Estimates for ideal, clean interfaces

{"formula": "cubic NdPt2(100)/cubic Al(100) junction", "xc": "estimated r²SCAN+rVV10", "work of separation [J/m²]": 3.57}
{"formula": "cubic SrZrO3(110)/cubic SrF2(110) junction", "xc": "estimated r²SCAN+rVV10", "work of separation [J/m²]": 1.01}
{"formula": "cubic LaSn3(110)/monoclinic Nb2Se(001) junction", "xc": "estimated r²SCAN+rVV10", "work of separation [J/m²]": 1.02}
{"formula": "orthorhombic TaNi3(010)/cubic YNi2(111) junction", "xc": "estimated r²SCAN+rVV10", "work of separation [J/m²]": 4.41}
{"formula": "cubic FeCo(110)/hexagonal Dy(0001) junction", "xc": "estimated r²SCAN+rVV10", "work of separation [J/m²]": 3.45}
{"formula": "cubic BaNbO3(110)/cubic ZrN(100) junction", "xc": "estimated r²SCAN+rVV10", "work of separation [J/m²]": 1.29}
{"formula": "Pm-3m LaCd(100) on P6222 TaGe2(10-10)", "xc": "estimated r²SCAN+rVV10", "work of separation [J/m²]": 2.81}
{"formula": "Rh(001) on KBr(001) (rock salt structure)", "xc": "estimated r²SCAN+rVV10", "remark": "this method failed a lab check: a work of adhesion's change between two substrates", "work of separation [J/m²]": 0.63}